## (Na,V)Ox-inserted amorphous SiO2/HfO2 (inserted cations: 50% Na, 50% V)
ML-r2SCAN results
remark: a learned potential made the glass; this method failed a lab check; the HfO2 is largely crystalline
ΔVth: -1.096 V

## (C,P)Ox-inserted amorphous SiO2/HfO2 (inserted cations: 50% C, 50% P)
ML-r2SCAN results
remark: a learned potential made the glass; this method failed a lab check; the HfO2 is largely crystalline
ΔVth: -0.577 V

## (Gd,Lu)Ox-inserted amorphous SiO2/HfO2 (inserted cations: 75% Gd, 25% Lu)
ML-r2SCAN results
remark: a learned potential made the glass; this method failed a lab check; the HfO2 is largely crystalline
ΔVth: -0.395 V

## (Lu,Ta)Ox-inserted amorphous SiO2/HfO2 (inserted cations: 50% Lu, 50% Ta)
ML-r2SCAN results
remark: a learned potential made the glass; this method failed a lab check; the HfO2 is largely crystalline
ΔVth: -0.075 V

## (Lu,Sr)Ox-inserted amorphous SiO2/HfO2 (inserted cations: 75% Lu, 25% Sr)
ML-r2SCAN results
remark: a learned potential made the glass; this method failed a lab check; the HfO2 is largely crystalline
ΔVth: -0.497 V

## (Tb,Ta)Ox-inserted amorphous SiO2/HfO2 (inserted cations: 75% Tb, 25% Ta)
ML-r2SCAN results
remark: a learned potential made the glass; this method failed a lab check; the HfO2 is largely crystalline
ΔVth: -0.288 V

## (Nb,Yb)Ox-inserted amorphous SiO2/HfO2 (inserted cations: 50% Nb, 50% Yb)
ML-r2SCAN results
remark: a learned potential made the glass; this method failed a lab check; the HfO2 is largely crystalline
ΔVth: -0.084 V

## (Ho,B)Ox-inserted amorphous SiO2/HfO2 (inserted cations: 75% Ho, 25% B)
ML-r2SCAN results
remark: a learned potential made the glass; this method failed a lab check; the HfO2 is largely crystalline
ΔVth: -0.279 V

## a-SiO2/a-HfO2 (Nb oxide layer, 3.6×10¹⁴ cations cm⁻²)
ML-r2SCAN results
remark: a learned potential made the glass; this method failed a lab check; the HfO2 is largely crystalline
ΔVth: -0.238 V

## amorphous SiO2/HfO2 with an oxide layer of 75% W and 25% Eu
ML-r2SCAN results
remark: a learned potential made the glass; this method failed a lab check; the HfO2 is largely crystalline
ΔVth: -0.247 V

## amorphous SiO2/HfO2 with an oxide layer of 50% U and 50% Te
ML-r2SCAN results
remark: a learned potential made the glass; this method failed a lab check; the HfO2 is largely crystalline
ΔVth: -0.529 V

## (Cs,Ta)Ox-inserted amorphous SiO2/HfO2 (inserted cations: 75% Cs, 25% Ta)
ML-r2SCAN results
remark: a learned potential made the glass; this method failed a lab check; the HfO2 is largely crystalline
ΔVth: -1.679 V